Machine-learning estimates, not calculations

ML-HSE06 gives the P_B-Si_B pair in cubic BN (remark: shallow levels aren't counted) a thermodynamic charge transition level (+3/+1) from the valence band of 3.4 eV.